Output of a DFT surrogate for possibly hypothetical materials:

1. hexagonal Sr2Hf9Si3Ag2Pt9 (P63/mmc): ML-r²SCAN shear modulus G 56 GPa
2. hexagonal Au2Cu (P63/m): ML-r²SCAN shear modulus G 29 GPa
3. rhombohedral Al2Ti4C3 (R-3m): ML-r²SCAN shear modulus G 114 GPa
4. triclinic GaRh6V (P-1): ML-r²SCAN shear modulus G 116 GPa
5. monoclinic WMnLuRbO6 (P21): ML-r2SCAN+U+rVV10 shear modulus G 39 GPa
6. Cu3Te2S2 (C2/m): ML-r²SCAN shear modulus G 17 GPa
7. Ba2Ti3PbO10 (P21): ML-GGA-PBEsol shear modulus G 52 GPa
8. orthorhombic Al4Au3Ca2P2 (Cmmm): ML-r²SCAN shear modulus G 36 GPa